Properties predicted by machine learning for known or invented materials:

We ran ML-r²SCAN on rhombohedral MgInCH (R-3m, rhombohedral) (temperature: 300) and found that its mean lattice thermal conductivity with one isotope of each element at 300 K by the Boltzmann equation in r2SCAN is 4.7 W/(m K). When monoclinic YInGaCu3S6 (C2/c, monoclinic) is calculated with ML-r²SCAN, the mean lattice thermal conductivity with one isotope of each element at 300 K by the Boltzmann equation in r2SCAN is 1.78 W/(m K).